Estimates from a network trained on simulations for known or invented materials (not first-principles results)

When YCu12 (#59) is calculated with ML-r²SCAN, the plasma frequency is 5.03 eV.
We ran ML-r²SCAN on TiCo6Si6 (#191) and found that its plasma frequency is 3.28 eV.
We ran ML-r²SCAN on TaMoIr2 (#83) and found that its plasma frequency is 5.99 eV.
When BaHg2Tl2 (#136) is calculated with ML-r²SCAN, the plasma frequency is 3.30 eV.
When HfZrNbAgPd3Rh (#119) is calculated with ML-r²SCAN, the plasma frequency is 3.84 eV.
We ran ML-r²SCAN on Mg3Bi (#223) and found that its plasma frequency is 5.54 eV.
When SrBi3Ga2 (#12) is calculated with ML-r²SCAN, the plasma frequency is 3.30 eV.
When Mg4Sc10Al9Ru3 (#194) is calculated with ML-r²SCAN, the plasma frequency is 1.71 eV.